Estimated by a model fitted to DFT

ML-estimated HSE06 predicts that the Cl_i–O_i complex in germanium-I has a pair binding energy (Cl_i^{+1} + O_i^{0} → (Cl_i-O_i)^{+1}, > 0 is attractive) of 0.62 eV.

ML-HSE06 gives the Ba_In–P_In complex in zincblende indium phosphide a pair binding energy (neutral defects, > 0 is attractive) of 1.64 eV.

estimated HSE06 gives As on Si's site next to B on Si's site in diamond cubic Si in Fd-3m a pair binding energy (As_Si^{+1} + B_Si^{-1} → (As_Si-B_Si)^{0}, > 0 is attractive) of 0.37 eV.

ML-HSE06 predicts that the V_C–Cr_i complex in 4H-silicon carbide has a pair binding energy (neutral defects, > 0 is attractive) of 3.79 eV.

surrogate HSE06 gives the Mg_Mo–V_Mo complex in molybdenite (molybdenum disulfide) in P63/mmc, No. 194 a pair binding energy (EF at midgap, > 0 is attractive) of 1.3 eV.

ML-HSE06 gives the Li_Zn–Si_Zn complex in IGZO in P2/m, No. 10 (alloy in an ordered configuration) a pair binding energy (Li_Zn^{-1} + Si_Zn^{+2} → (Li_Zn-Si_Zn)^{+1}, > 0 is attractive) of 0.87 eV.

estimated HSE06 predicts that Ca on Zr's site next to Sb on Zr's site in monoclinic ZrO2 in P21/c has a pair binding energy (Ca_Zr^{-2} + Sb_Zr^{+1} → (Ca_Zr-Sb_Zr)^{-1}, > 0 is attractive) of 0.58 eV.

surrogate HSE06 predicts that the F_P–I_P complex in zincblende gallium phosphide in F-43m, No. 216 has a pair binding energy (EF at the CBM, > 0 is attractive) of 1.27 eV.